Surrogate-model predictions

crystal	method	remark	result
Pmmn Cu3Al(100) on C2/c Nb2O5(001)	surrogate r2SCAN+rVV10	this method failed a lab check: work of separation	separation work 1.09 J/m2
Fm-3m NiSi2(110) on I-42d ZnSiAs2(110)	surrogate r2SCAN+rVV10	this method failed a lab check: work of separation	separation work 1.53 J/m2
α-Ti3SiC2(10-12) on a tetragonal chromium dioxide (100) substrate	surrogate r2SCAN+rVV10	-	separation work 3.39 J/m2
tetragonal SrGa4(103) on a monoclinic tantalum diarsenide (10-1) substrate	surrogate r2SCAN+rVV10	-	separation work 1.34 J/m2
tetragonal iron platinum (100) on a monoclinic bismuth vanadate (010) substrate	surrogate r2SCAN+rVV10	this method failed a lab check: work of separation	separation work 1.68 J/m2
cubic rubidium oxide (100) on an orthorhombic barium iodide (100) substrate	surrogate r2SCAN+rVV10	-	separation work 0.29 J/m2
tetragonal Nb4N5(001) on a tetragonal hafnium dihydride (112) substrate	surrogate r2SCAN+rVV10	-	separation work 2.84 J/m2
cubic lithium sulfide (110) on a cubic sodium chloride (110) substrate	surrogate r2SCAN+rVV10	-	separation work 0.78 J/m2
thallium(0001)/magnesium titanate (0001) interface	surrogate r2SCAN+rVV10	this method failed a lab check: a work of adhesion's change between two substrates	ideal work of separation (W_sep) 0.67 J/m2
P-3m1 Ag2F(01-11) on P42/mnm IrO2(100)	surrogate r2SCAN+rVV10	-	separation work 1.91 J/m2
orthorhombic platinum digermanide (110) on a tetragonal VNi3(112) substrate	surrogate r2SCAN+rVV10	-	separation work 3.08 J/m2
L12 ThRh3(110) on an orthorhombic SRO(100) substrate	surrogate r2SCAN+rVV10	-	separation work 3.54 J/m2
osmium(0001)/C54-structured titanium disilicide (111) interface	surrogate r2SCAN+rVV10	this method has passed no lab check, and failed one on pairs that react	ideal work of separation (W_sep) 4.14 J/m2
P4/mmm BaNb4O6(001) on Pnnm OsP2(101)	surrogate r2SCAN+rVV10	this method failed a lab check: work of separation	separation work 1.63 J/m2
tetragonal niobium phosphide (101) on a cubic zinc aluminate (111) substrate	surrogate r2SCAN+rVV10	this method failed a lab check: work of separation	separation work 1.85 J/m2
Pm-3m KMgF3(100) on R-3 NaBiO3(0001)	surrogate r2SCAN+rVV10	-	separation work 0.53 J/m2